Fm-3m SrF2(111) on I-42d CdSnAs2(101)
functional: ML-r2SCAN+rVV10
remark: this method failed a lab check
work of separation: 0.3 J/m²

BaLiMnS3 (space group P2_1/m, no. 11)
functional: ML-DFT-HSE06
estimated band gap: 1.0 eV

amorphous Hf69Sc31 oxide
functional: ML-DFT-r2SCAN
remark: a learned potential made the glass
static dielectric constant: 20

Ag8Cu8IrSe32Sn7Zn8 (space group C2, no. 5)
functional: ML-r2SCAN+rVV10
formation energy: -0.4 eV/atom

Ba (110) on a Sr-terminated SrHfO3 (101) substrate
functional: ML-r2SCAN+rVV10
remark: this method failed a lab check
work of separation: 0.9 J/m²

Ba4Ce4O9Se3 (space group R-3c, no. 167)
functional: ML-r2SCAN+U
shear modulus: 37 GPa

monolayer GaTe on V(110)
functional: ML-r2SCAN+rVV10 with HSE06 band edges
remark: this method failed a lab check
electron barrier: 0.6 eV

cubic LaAlO3 (110) with a cubic GeTe (100) overlayer, lattice match 3
functional: ML-r2SCAN+rVV10 with HSE06 band edges
valence offset (film less substrate): 3.7 eV

SiC (100) [F-43m] covered by cubic CaSe (100)
functional: ML-r2SCAN+rVV10
remark: this method failed a lab check
work of separation: 1.8 J/m²

ZrO2/crystalline Ti3HfN4 interface
functional: ML-DFT-r2SCAN
remark: a learned potential made the glass; this method failed a lab check
effective work function: 3.6 eV

melt-quenched amorphous Si21.2Sr13.5Sc6.1O47.3N11.8
functional: ML-DFT-r2SCAN
remark: a learned potential made the glass
formation energy: -2.8 eV/atom

B2LaN4Sc (space group R-3m, no. 166)
functional: ML-DFT-r2SCAN
formation energy: -1.5 eV/atom

Ca2N4SbSc (space group P4_122, no. 91)
functional: ML-r2SCAN+rVV10
bulk modulus: 154 GPa

Cl4LiMgNa (space group Imma, no. 74), lithium interstitial migration, ion charge: 1, path: the easiest
functional: ML-HSE06 on a learned potential's paths
migration barrier: 0.1 eV

Ti2Tl4In9Ag3Te23Au4 (space group P1)
functional: ML-r2SCAN+rVV10
shear modulus: 10 GPa

Ho5Al4 (space group P63/mcm), (11-22) surface
functional: ML-DFT-PBEsol
surface energy: 1.3 J/m2

cementite-type Cr3C (010) contact to K2NiF4-type Ba2ZrS4 (001)
functional: ML-r2SCAN+rVV10 with HSE06 band edges
remark: this method failed a lab check
electron barrier: -0.9 eV

BaMg2Pd (space group Cmcm, no. 63), (0 1 0) surface
functional: ML-DFT-r2SCAN
adsorption energy of H by r2SCAN: -0.5 eV

melt-quenched amorphous Sr49.7La3.2O32.5N14.6
functional: ML-r2SCAN+rVV10
remark: a learned potential made the glass
formation energy: -2.1 eV/atom

CdS (10-10) contacted by Mg2Er
functional: ML-r2SCAN with HSE06 band edges
remark: this method failed a lab check; 4f levels left out
electron barrier: -0.2 eV

Li6O2Te (space group Pnma, no. 62), (1 1 0) surface
functional: ML-DFT-r2SCAN
ionization potential: 4.0 eV

N4RhSc3 (space group Immm, no. 71), single Rh ↔ Sc site swap, charge: 0
functional: ML-DFT-r2SCAN
energy to exchange two nearby atoms: 2.1 eV

Ho3O7Os (space group C222_1, no. 20)
functional: ML-DFT-r2SCAN
electron effective mass: 1.7 m_e

Cl8I6S6Th5 (space group Cmcm, no. 63)
functional: ML-r2SCAN+rVV10
hole mass: 3 m_e